These calculated values have been blurred a little, so none is exact.

With exchange and correlation described by approximate HSE06, the energy relative to the main interface site (in place of Ge, in the interior of Ge) for substitutional C on Ge or Si sites at the Si0.5Ge0.5/Ge(001) interface (1.55 × 10¹⁴ atoms per square centimeter) (remark: the alloy is an ordered stand-in) is about 0.25 eV.
The entry for the Si0.5Ge0.5/Si(001) heterojunction with Zn on an interfacial Ge or Si site (1.69 × 10¹⁴ atoms per square centimeter) (remark: the alloy is an ordered stand-in) records the approximate HSE06 energy relative to the main interface site (in place of Si, in the interior of Si) as 0.53 eV.
Going by approximate HSE06, the energy relative to the main interface site (as an interstitial, in the interface) for Cu as an interstitial at the interface of Ge on Si(110) (1.59×10¹⁴ per cm²) (remark: another sort of site lies lower) should be 0.0 eV.
Going by approximate r2SCAN, the energy relative to the main interface site (in place of Ge, in the sixth atomic layer of Ge) for substitutional Be on Ge or Si sites at the Si0.5Ge0.5/Ge(001) interface (1.55 × 10¹⁴ atoms per square centimeter) (remark: the alloy is an ordered stand-in) should be about -0.07 eV.
The approximate HSE06 value of the energy relative to the main interface site (in place of Ge, in the third atomic layer of Ge) for substitutional Be on Ge or Si sites at the Si0.5Ge0.5/Ge(001) interface (1.55 × 10¹⁴ atoms per square centimeter) (remark: the alloy is an ordered stand-in) is 0.00 eV.
Density functional theory with approximate r2SCAN puts the energy relative to the main interface site (in place of Ga, in the fourth atomic layer of GaSb) for scandium substituted for gallium at the interface of InAs grown on GaSb(001) (1.33 × 10¹⁴ atoms per square centimeter) at 0.10 eV.
In approximate r2SCAN, the energy relative to the main interface site (in place of Ga, in the interior of Al0.25Ga0.75As) associated with Cd in place of Al or Ga at the interface of Al0.25Ga0.75As on GaAs(001) (1.56×10¹⁴ per cm²) is about -0.02 eV.
The approximate r2SCAN functional places the energy relative to the main interface site (as an interstitial, in the interface) for Br in an interfacial interstitial site of the GaAs/Ge(110) heterostructure (1.46 × 10¹⁴ atoms per square centimeter) (remark: another sort of site lies lower) at about 0.0 eV.
The short answer is that the approximate r2SCAN energy relative to the main interface site (in place of Ge, in the second atomic layer of Si0.5Ge0.5) for the Si0.5Ge0.5/Si(110) heterojunction with Ga on an interfacial Ge or Si site (1.19 × 10¹⁴ atoms per square centimeter) (remark: the alloy is an ordered stand-in) is about 0.08 eV.
Property: energy relative to the main interface site (in place of Si, in the interior of Si); system: the Si0.5Ge0.5/Si(001) heterojunction with Se on an interfacial Ge or Si site (1.69 × 10¹⁴ atoms per square centimeter) (remark: the alloy is an ordered stand-in); approximate r2SCAN value: about 0.0 eV.
